These calculated values have been blurred a little, so none is exact

Calculations on a complex of aluminum incorporated on the hafnium sublattice and fluorine incorporated on the oxygen sublattice in ferroelectric orthorhombic HfO₂ with approximate hybrid DFT (HSE06) yield a (0/2-) level relative to the valence band maximum of 5.32 eV.
Calculations on a complex of aluminum incorporated on the silicon sublattice and vanadium incorporated on the silicon sublattice in 4H-SiC with approximate hybrid DFT (HSE06) yield an E_bind (energy cost of separating the pair) for neutral pair from neutral constituents of 1.53 eV.
With approximate hybrid DFT (HSE06), we obtain for a complex of fluorine incorporated on the oxygen sublattice and lanthanum incorporated on the aluminum sublattice in sapphire (Al₂O₃) (remark: the host may rearrange around F_O–La_Al(+3)) an E_bind (energy cost of separating the pair) for Fermi energy at the valence band edge of -0.33 eV.
With approximate hybrid DFT (HSE06), we obtain for O on As's site next to Zn on Ga's site in zinc-blende GaAs (F-43m) an E_bind (energy cost of separating the pair) for neutral pair from neutral constituents of 1.23 eV.
Calculations on a complex of zinc incorporated on the aluminum sublattice and zirconium incorporated on the aluminum sublattice in wurtzite AlN with approximate hybrid DFT (HSE06) yield an E_bind (energy cost of separating the pair) for Zn(Al)⁰ + Zr(Al)⁺ ⇌ (Zn(Al)-Zr(Al))⁺ of 0 eV.
Calculations on oxygen-vacancy-assisted migration of oxygen-site nitrogen in Ga₂O₃ (C2/m, No. 12) (β-phase, q = +1) with approximate hybrid DFT (HSE06) yield a migration energy (E_m) parallel to [0 1 0] of 2.22 eV.
With approximate hybrid DFT (HSE06), we obtain for a complex of silicon incorporated on the zirconium sublattice and fluorine at an interstitial site in monoclinic ZrO₂ (P2₁/c, No. 14) (remark: the host may rearrange around Si_Zr–F_i(0); Si_Zr–F_i can rearrange into a lower defect) an acceptor ionization energy (0/-) of 1.44 eV.
Calculations on interstitial carbon (Cᵢ) diffusion in Si (Fd3̄m, No. 227) (diamond-cubic, q = 0) with approximate DFT (r2SCAN) yield an energy barrier for three-dimensional migration of 0.82 eV.